Estimates, from a fitted model

Columns: ML-estimated transverse speed of sound [km/s]; ML-estimated Vickers hardness H_V [GPa]
Cs2NaSb | 1.23 0.77
KTl2I3 (R-3) | 1.10 0.273
hexagonal Ni2AlB (P6_3/mmc, no. 194) | 3.62 9.3
Sr3Cr2(SiO4)3 | 4.14 13.0
Ag3RbS5Y2 | 2.24 1.66
AgSbAs2 | 1.85 2.40
Ho4Au2O9 | 2.59 8.0
ZnSrNi2Sb2 | 2.27 3.84
Ta6Ga7 | 2.64 7.8
K0.5Cs0.5Br | 1.44 0.109
BaSrZnSb2 | 2.02 2.39
Pr3Hg2I11 | 1.21 0.70
NdAgBe0.7Zn0.3P2 | 2.81 4.68
Zr0.9H0.1N0.935 | 4.95 21.1
GdRuNi | 2.16 5.01
SrCu6Si2Rh2 | 2.73 6.9
BaCaZnAs2 | 2.53 3.72
LuNiSb0.96As0.04 | 2.57 6.3
Sb0.92P0.08 (P63/mmc) | 1.94 0.97
Ba4MgIn6GeO16 | 2.71 6.4
K3Sr2ZnSbP2 | 2.36 2.47
Zn3Bi2 | 1.41 1.02
Hf3SiN (Cmcm) | 3.02 14.7
SrV2Pt4 | 2.21 5.4
Ti0.96Y0.04O1.97 | 4.47 8.2
KCuSe2 | 1.66 0.90